# A fitted model's guesses for real and hypothetical materials (not simulated directly)

We ran ML-r2SCAN+rVV10 on Gd2Si2O7 (gadolinium disilicate) [#6] and found that its bulk modulus is 115 GPa. We ran ML-r2SCAN+rVV10 on Al4In9SnSb5Te19 [P1] and found that its bulk modulus is 24.1 GPa. When Ru2Mo2B [#47] is calculated with ML-r2SCAN, the bulk modulus is 307 GPa. We ran ML-r2SCAN on Ba7Al16In2SnO35 [P21] and found that its bulk modulus is 92 GPa. When Sr2NiRhAs4 [#38] is calculated with ML-r2SCAN, the bulk modulus is 80 GPa. When Zr2Nb8Zn16GaH [#38] is calculated with ML-r2SCAN, the bulk modulus is 143 GPa. We ran ML-r2SCAN on ZnNbF6 [#4] and found that its bulk modulus is 20.9 GPa. We ran ML-r2SCAN on Hf3YSn2 [#164] and found that its bulk modulus is 98 GPa. We ran ML-r2SCAN on Sc5Hf2B13 [#6] and found that its bulk modulus is 193 GPa. When Al2VReB3 [#62] is calculated with ML-r2SCAN, the bulk modulus is 231 GPa. When La3Mo2O10 [#1] is calculated with ML-r2SCAN+U, the bulk modulus is 106 GPa. When Sr3Mg2Sn9 [#71] is calculated with ML-r2SCAN, the bulk modulus is 40.4 GPa.